Rough figures, taken from calculations and perturbed at random

At the approximate HSE06 level, La on Ca's site in fluorite CaF2 shows a ε(+1/0) referenced to the valence band edge of 8.12 eV.

At the approximate HSE06 level, a vacancy of Be next to a vacancy of Be in wurtzite BeO (remark: v_Be–v_Be can rearrange into a lower defect) shows a ε(-1/-2) − E_V of 2.38 eV.

According to approximate HSE06, the Si monovacancy in the first coordination shell of a vacancy on the Si sublattice in silicon (remark: at or just beyond a band edge in HSE06) has a ε(+2/+1) referenced to the valence band edge of -0.27 eV.

According to approximate HSE06, the nearest-neighbour pair of Hf at a site normally held by Al and a single Sc atom replacing Al in wurtzite AlN has a transition level above valence band (0/-1) of 5.04 eV.

At the approximate HSE06 level, the O interstitial as a nearest neighbour of the Si-on-In substitution in bixbyite In2O3 shows a transition level above valence band (+1/-1) of 2.21 eV.

According to approximate HSE06, the nearest-neighbour pair of the Mg_Hf substitutional defect and substitutional Lu on the Hf site in monoclinic HfO2 (remark: the host may rearrange around Lu_Hf–Mg_Hf(-1)) has a thermodynamic charge transition level (-1/-3) from the valence band of 2.03 eV.

According to approximate HSE06, N on O's site in hexagonal La2O3 (remark: the host may rearrange around N_O(+5); N_O(+5) may not be converged; N_O(+4) may not be converged) has a +5/+4 thermodynamic level (from VBM) of 1.57 eV.

According to approximate HSE06, the 1NN complex of one B atom in place of a host Si atom with an interstitial F atom in 4H-SiC (remark: B_Si–F_i can rearrange into a lower defect) has a location of ε(0/-2) above the valence band edge of 1.82 eV.

According to approximate HSE06, an extra H atom between lattice sites and the C_O substitutional defect side by side in β-Ga2O3 has a transition level above valence band (+1/-1) of 2.73 eV.

According to approximate HSE06, Mg on Zn's site next to interstitial O in InGaZnO4 (P2/m) (an ordered alloy) has a transition level above valence band (0/-2) of 3.12 eV.

According to approximate HSE06, P substituting for Si next to P replacing a Si atom in sinoite (Si2N2O) has a transition level above valence band (0/-2) of 5.18 eV.

At the approximate HSE06 level, a single O vacancy immediately neighbouring a single Hf vacancy in HfZrO4 (Pc) (an ordered alloy) (remark: the host may rearrange around v_Hf–v_O(+1); the host may rearrange around v_Hf–v_O(0)) shows a thermodynamic +1/0 level above the valence band of 1.75 eV.